Properties predicted by machine learning for materials that may not exist:

- Li₃O₁₂Te₂Y₃ (Ia-3d, cubic): ML-PBEsol+U static dielectric constant 11.8
- aluminum, vanadium dissolved at low concentration: ML-r2SCAN heat of solution ΔH_sol from the pure element -0.74 eV
- Rh (001)–Sc₂O₃ (110) interface: ML-r²SCAN+rVV10 (remark: this method failed a lab check) work of separation 1.67 J m-2
- Pd(PF6)2 (P-1): ML-r²SCAN+rVV10 hole effective mass mp* 26.1 m_0
- As₈PdRu (C222, orthorhombic), (131)-oriented surface: ML-r2SCAN surface energy 0.84 J m-2
- AlCa₁₀O₂₀Pd₄ (I4/m, tetragonal): ML-r²SCAN+U bulk modulus B0 133 GPa
- LaVNbO2 (I-4m2): ML-r2SCAN bulk modulus B0 148 GPa
- EuGeLi₂S₄ (I-42m, tetragonal), (110)-oriented surface, from the bulk band edges: ML-r²SCAN+rVV10 ionization potential 3.48 eV